Properties predicted by machine learning (not calculations):

Q: What does ML-r2SCAN give for yttrium molybdenum nitride (YMoN3) (#15)?
A: The ε(0) is 16.8.

Q: What does ML-r2SCAN and r2SCAN+rVV10 give for LiYTe2 (I-42d)?
A: The ε(0) is 8.7.

Task: estimate the ML-HSEsol result for ZnGeAsP (I212121).
Answer: ε(0) 12.3

Q: What does ML-r2SCAN give for Sm2RuO4(CO3) (Pmn21)?
A: The ε(0) is 13.5.

Task: estimate the ML-r2SCAN+U and HSE06 result for zinc vanadium oxide (ZnV2O6) (#11).
Answer: ε(0) 20.6

Q: What does ML-HSEsol give for AgLu3Sb2Te2 (#115)?
A: The ε(0) is 17.6.

Task: estimate the ML-r2SCAN result for Y6Al2SiS14 (#164).
Answer: ε(0) 14.3

Q: What does ML-HSEsol give for TiAl35As18P18 (#6)?
A: The ε(0) is 10.0.

Q: What does ML-HSEsol give for NaZn4AsP2 (#166)?
A: The ε(0) is 24.9.

Q: What does ML-r2SCAN and r2SCAN+rVV10 give for Zn5Se4S (I-4m2)?
A: The ε(0) is 9.3.

Q: What does ML-r2SCAN+U, with HSE06's ε∞ give for barium chromium oxide (BaCrO4) (#63)?
A: The ε(0) is 8.5.

Q: What does ML-r2SCAN give for magnesium molybdenum nitride (Mg3MoN4) (#31)?
A: The ε(0) is 9.5.